orthorhombic Nb$_{3}$V$_{21}$As$_{5}$P$_{35}$ [#65] | ML-DFT-PBEsol | ρ(300 K) 64 μΩ-cm
(112) tetragonal Sr$_{2}$Au$_{3}$GaAg$_{4}$ surface [#115] | ML-DFT-r2SCAN | surface formation energy 0.71 J/m2
amorphous La$_{0.7}$Ti$_{0.3}$ON$_{0.43}$ gate dielectric on ML WSe$_{2}$ | ML-r2SCAN with hybrid band edges (remark: a learned potential made the glass; this method failed a lab check) | conduction band offset (CBO, La$_{0.7}$Ti$_{0.3}$O$_{1}$N$_{0.43}$ relative to WSe$_{2}$) 2.30 eV
amorphous zirconium tantalum hafnium oxide (Zr$_{0.66}$Ta$_{0.3}$Hf$_{0.04}$O$_{2.15}$) | ML-r2SCAN with HSE06's shift (remark: a learned potential made the glass; this method failed a lab check) | estimated optical gap E$_{opt}$ from Tauc extrapolation 4.87 eV
orthorhombic KNa$_{2}$BO$_{3}$ [#59], substitutional chlorine impurity at the oxygen site | ML-r2SCAN with HSE06 band edges (remark: further charges may be stable) | (0/-) level relative to the valence band maximum 4.35 eV
amorphous S-Ge-Sb (34 at.% Ge and 18 at.% Sb, balance S) | ML-DFT-HSE06 (remark: a learned potential made the glass) | estimated E$_{g}$ excluding tail states 1.88 eV
Ba6PdAg3 [P21/c], (10-2) surface | ML-DFT-r2SCAN | workfunction 2.37 eV
amorphous Nb48N21Al17B14 | ML-DFT-r2SCAN (remark: a learned potential made the glass; the modulus is about 15% above a fully relaxed glass's) | Young's modulus E 197 GPa